Estimates for ideal, clean interfaces

{"formula": "Mo3Si(110) grown on V2AlC(0001)", "xc": "ML-r²SCAN+rVV10", "interfacial work of separation [J m-2]": 5.01}
{"formula": "Pnnm CuSe2(010) on Pnma TiB(001)", "xc": "ML-r²SCAN+rVV10", "interfacial work of separation [J m-2]": 3.26}
{"formula": "TaS2(0001) grown on MgCN2(11-20)", "xc": "ML-r²SCAN+rVV10", "remark": "this method failed a lab check: work of separation", "interfacial work of separation [J m-2]": 0.37}
{"formula": "Mg(10-11) grown on BaMg2Sb2(10-11)", "xc": "ML-r²SCAN+rVV10", "remark": "this method failed a lab check: work of separation", "interfacial work of separation [J m-2]": 0.65}